Machine-learning estimates.

## 1L-GaSe/TiN(100) interface
ML-r²SCAN+rVV10 with HSE06 band edges results
remark: this method failed a lab check
barrier height Φ<sub>Bn</sub>: 0.3 eV

## orthorhombic CrTmIO<sub>6</sub> (space group Ibam)
ML-r²SCAN+U results
CBM effective mass: 2.2 m0

## Hf<sub>3</sub>Te<sub>2</sub>(001) on Sr<sub>3</sub>As<sub>4</sub>(010)
ML-r²SCAN+rVV10 with HSE06 band edges results
remark: this method failed a lab check
barrier height Φ<sub>Bn</sub>: 0.7 eV

## rhombohedral Si<sub>6</sub>O<sub>9</sub>N<sub>2</sub> (space group R-3c)
ML-r²SCAN+rVV10 results
CBM effective mass: 0.6 m0

## cubic GaN (space group F-43m), Si substituting for N
ML-DFT-HSE06 results
remark: further charges may be stable
charge-state transition level (+/0) referenced to the VBM: 1.3 eV

## tetragonal Rh<sub>4</sub>ZrSr<sub>2</sub>Sb<sub>3</sub> (space group P-4m2)
ML-DFT-r2SCAN results
ρ(300 K): 83 μΩ cm

## HgZnSe (31.25% Hg)/AlGaAs (43.75% Al) on a (001) GaAs substrate
ML-HSE06+SOC results
remark: this method failed a lab check
hole barrier from Hg<sub>0.3125</sub>Zn<sub>0.6875</sub>Se into Al<sub>0.4375</sub>Ga<sub>0.5625</sub>As: -0.3 eV

## trigonal Sc<sub>2</sub>SbNSe<sub>3</sub> (space group P-3m1)
ML-DFT-r2SCAN results
directionally averaged lattice thermal conductivity κ<sub>l</sub> at 300 K for a monoisotopic composition (Peierls–Boltzmann equation, r2SCAN): 4 W m-1 K-1

## orthorhombic AgNiCo<sub>2</sub> (space group Cmcm), (1 1 0)-oriented surface
ML-DFT-r2SCAN results
workfunction: 4.4 eV

## triclinic C<sub>28</sub>H<sub>28</sub>MgN<sub>2</sub>O<sub>8</sub> (space group P-1)
ML-r²SCAN+rVV10 results
formation energy per atom: -0.3 eV per atom

## cubic HfMn<sub>2</sub>O<sub>4</sub> (space group Fd-3m)
ML-DFT-r2SCAN results
clamped-ion permittivity ε<sub>∞</sub> computed with the r2SCAN functional: 4.2

## rhombohedral Ga<sub>3</sub>SiP<sub>8</sub>Ru<sub>2</sub>W<sub>4</sub> (space group R3)
ML-DFT-r2SCAN results
bulk modulus B: 179 GPa